## Cu (111)/LiTaO₃ (112̄0) interface
ML-r²SCAN+rVV10 results
remark: this method failed a lab check
reversible work per unit area to separate the interface into two free surfaces: 1.02 J/m^2

## CuPd (110)/PdCoO₂ (011̄2) interface
ML-r²SCAN+rVV10 results
remark: this method failed a lab check
reversible work per unit area to separate the interface into two free surfaces: 2.16 J/m^2

## Tl (0001)/BaO-ended BaZrO₃ (001) interface
ML-r²SCAN+rVV10 results
remark: this method failed a lab check
reversible work per unit area to separate the interface into two free surfaces: 0.51 J/m^2

## Au(001) on Si-ended La2SiO5(010) (X1 oxyorthosilicate structure)
ML-r²SCAN+rVV10 results
remark: this method failed a lab check
reversible work per unit area to separate the interface into two free surfaces: 0.72 J/m^2

## Re (0001)/Ta₂O₅ (110) interface
ML-r²SCAN+rVV10 results
remark: this method failed a lab check
reversible work per unit area to separate the interface into two free surfaces: 1.47 J/m^2

## Nb(110) on HfSi(111) (FeB structure)
ML-r²SCAN+rVV10 results
remark: this method failed a lab check
reversible work per unit area to separate the interface into two free surfaces: 3.86 J/m^2

## Al (111)/BaO-ended BaSnO₃ (001) interface
ML-r²SCAN+rVV10 results
remark: this method failed a lab check
reversible work per unit area to separate the interface into two free surfaces: 0.81 J/m^2

## Tl (0001)/TaB (111) interface
ML-r²SCAN+rVV10 results
remark: this method failed a lab check
reversible work per unit area to separate the interface into two free surfaces: 1.68 J/m^2